Machine-learning estimates, not calculations

ML-predicted HSE06 run on m-HfO2, defect pair of O-site P and Hf-site Nb (P_{O}–Nb_{Hf}) finished: binding energy (positive if they attract) (Nb_Hf(+1) + P_O(+5) → Nb_Hf–P_O(+6)) = -0.78 eV
ML-estimated HSE06 run on Si-I, defect pair of Co in an interstitial position and a substitutional Bi impurity (Co_{i}–Bi_{Si}) finished: binding energy (positive if they attract) (between neutral defects) = 0.24 eV
estimated HSE06 run on hexagonal GaN, defect pair of Ga-site Zn and Ga-site Cd (Zn_{Ga}–Cd_{Ga}) finished: binding energy (positive if they attract) (between neutral defects) = 0.36 eV
ML-predicted HSE06 run on 4H-SiC (P63mc), Te on Si's site next to interstitial K finished: binding energy (positive if they attract) (Fermi level at the valence band's top) = -0.89 eV
ML-estimated HSE06 run on theta-Al2O3, defect pair of Na in an interstitial position and Al-site Sn (Na_{i}–Sn_{Al}) finished: binding energy (positive if they attract) (between neutral defects) = 2.49 eV